Estimates from a network trained on simulations for real and hypothetical materials (not first-principles results):

## Zr2Al2MoS2O15 (Pmm2), (001) surface, from the bulk band edges
ML-DFT-HSE06 results
IP: 7.3 eV

## BiGaO3/SrZr0.75Hf0.25O3 on KTaO3(001)
an ML model of a dielectric-dependent hybrid + SOC results
remark: this method failed a lab check
VBO (first layer − the second layer): 1.3 eV

## monolayer SnSe on Ta(110)
ML-r2SCAN+rVV10 results
unrelaxed W_sep: 4.3 J/m^2

## In0.3125Ga0.6875Sb/Al0.125Ga0.875As0.3125Sb0.6875 interface, (001) orientation, at the in-plane lattice constant of InP
ML-HSE06 + SOC results
remark: this method failed a lab check
CBO (second layer − the first layer): 0.0 eV